Estimated by a model fitted to DFT

compound & functional & remark & result \\
\hline
Cmc2₁ Si₂N₂O(100)/P3₁21 GeO₂(101̄0) interface & ML-estimated r2SCAN+rVV10 & - & interface separation energy 4.5 J/m² \\
P3₁21 Se(101̄0)/I4̄2d CuBS₂(101) interface & ML-estimated r2SCAN+rVV10 & - & interface separation energy 0.6 J/m² \\
R3̄c InF₃(0001)/P3̄c1 Mg₄Nb₂O₉(0001) interface & ML-estimated r2SCAN+rVV10 & - & interface separation energy 1.8 J/m² \\
P6₃/mmc V₂AlC(0001)/Cmcm CaPtO₃(110) interface & ML-estimated r2SCAN+rVV10 & this method failed a lab check: work of separation & interface separation energy 5.6 J/m² \\
P3̄m1 MgBr₂(0001)/Pnma SrGd₂O₄(100) interface & ML-estimated r2SCAN+rVV10 & - & interface separation energy 0.2 J/m² \\
B-terminated aluminium diboride-structured MgB₂(101̄4) covered by Mg(0001) & ML-estimated r2SCAN+rVV10 & this method has passed no lab check, and failed one on pairs that react & work of interfacial separation per unit area 1.6 J/m² \\
Fm3̄m VN(100)/P1̄ HfZrO₄(110) [baddeleyite (110)] interface & ML-estimated r2SCAN+rVV10 & this method failed a lab check: work of separation & interface separation energy 1.5 J/m² \\
P63/mmc Zr(0001) on Cmc21 SrBi2Ta2O9(110) & ML-estimated r2SCAN+rVV10 & this method failed a lab check: work of separation & interface separation energy 3.4 J/m² \\
I4/mcm Cr₅B₃(112)/Cmce FeSi₂(110) interface & ML-estimated r2SCAN+rVV10 & this method failed a lab check: work of separation & interface separation energy 5 J/m² \\
Fm3̄m Ca(100)/P4/nmm BaHfN₂(001) interface & ML-estimated r2SCAN+rVV10 & this method failed a lab check: work of separation & interface separation energy 1.2 J/m² \\
P2₁3 CoSi(100)/Pm3̄m CsBr(110) interface & ML-estimated r2SCAN+rVV10 & this method failed a lab check: work of separation & interface separation energy 0.5 J/m² \\
Pm3̄m FeNi₃(110)/P3₁21 GeO₂(101̄1) interface & ML-estimated r2SCAN+rVV10 & this method failed a lab check: work of separation & interface separation energy 2 J/m² \\